# Values estimated by a neural network for known or invented materials

RhRbTe2 (space group P-3m1) / ML-r2SCAN+rVV10 / E_f -0.7 eV atom⁻¹